Please note that all values here are machine-learned estimates of the indicated method's results, not actual calculations or measurements. Some random noise has been added.

The ML-predicted HSE06 value of the neutral-pair binding energy for CdTe with one F atom in place of a host Te atom sitting right next to an interstitial Cu atom is about 0.2 eV.
If ML-predicted r2SCAN is used for C on a host lattice site placed at the ReSi-on-Si(111) interface (remark: an idealized interface), the resulting dopant segregation energy (positive if the dopant prefers the semiconductor interior to every interface site) is 0.6 eV.
[ML-predicted HSE06] The neutral binding energy (referenced to the two isolated neutral defects, positive if pairing is favoured) for an extra vanadium atom between lattice sites directly beside C at an interstitial site in HfSiO4 (I41/amd) is about 3.88 eV.
This section concerns a defect pair in SiGe, ordered as zinc blende (the real alloy is random) with one S atom in place of a host Ge atom next to Hf occupying one Ge site, whose neutral binding energy (referenced to the two isolated neutral defects, positive if pairing is favoured) in ML-predicted HSE06 is 0.82 eV.
For an overlayer of Ag(111) on W5Si3-type Mo5Si3(101) with a sheet density of 5.8e14 S atoms per cm² at the buried interface (remark: this method has passed no lab check, and failed one on pairs that react), the film-substrate work of separation (including relaxation, with the impurity remaining on the surface where it is more stable) at the ML-predicted r2SCAN+rVV10 level of theory is about 1.0 J/m².
Modelling an added Ru atom on top of the layer and an adsorbed Ti atom on neighbouring sites in monolayer MoSe2 with ML-predicted HSE06, one finds that the binding energy (separated minus paired, all defects neutral) is 2.31 eV.
